{"formula": "Mn2FeRuO6", "sg": "No. 146", "case": "V_Mn center, optimal growth conditions for forming the defect", "xc": "ML-r2SCAN with HSE06 band edges", "remark": "further charges may be stable", "formation energy for E_F in the middle of the band gap [eV]": 0.9}
{"formula": "ZnSe", "sg": "F-43m", "case": "In on Zn's site, in the growth that favours it most", "xc": "ML-r2SCAN with HSE06 band edges", "remark": "further charges may be stable", "formation energy for E_F in the middle of the band gap [eV]": 0.0}
{"formula": "LaLuO3", "sg": "Pnma", "case": "Cl on O's site, in the growth that favours it most", "xc": "ML-r2SCAN with HSE06 band edges", "remark": "further charges may be stable", "formation energy for E_F in the middle of the band gap [eV]": 1.1}
{"formula": "Ga2GeS", "sg": "No. 122", "case": "B_Ge center, optimal growth conditions for forming the defect", "xc": "ML-r2SCAN with HSE06 band edges", "remark": "further charges may be stable", "formation energy for E_F in the middle of the band gap [eV]": 0.7}
{"formula": "ScGaAs2", "sg": "No. 2", "case": "As_i center, optimal growth conditions for forming the defect", "xc": "ML-r2SCAN+rVV10 with HSE06 band edges", "remark": "further charges may be stable", "formation energy for E_F in the middle of the band gap [eV]": 1.6}
{"formula": "ZnSnWO6", "sg": "No. 60", "case": "Sn_Zn center, optimal growth conditions for forming the defect", "xc": "ML-r2SCAN with HSE06 band edges", "remark": "further charges may be stable", "formation energy for E_F in the middle of the band gap [eV]": -1.9}
{"formula": "Ni4O(PO4)2", "sg": "No. 14", "case": "V_O center, optimal growth conditions for forming the defect", "xc": "ML-r2SCAN with HSE06 band edges", "remark": "further charges may be stable", "formation energy for E_F in the middle of the band gap [eV]": 1.8}
{"formula": "TiS3", "sg": "P21/m", "case": "interstitial H", "xc": "an ML model of the study of a defect (r2SCAN+rVV10, against HSE06's band edges)", "remark": "further charges may be stable", "defect formation enthalpy at mid-gap E_F under the growth conditions most favourable to the defect [eV]": 1.4}